1. NiCa2F6 (P21/c): ML-r²SCAN elastic tensor component C11 81 GPa
2. NiAuP3 (C2/m): ML-r²SCAN maximum phonon frequency 498 cm⁻¹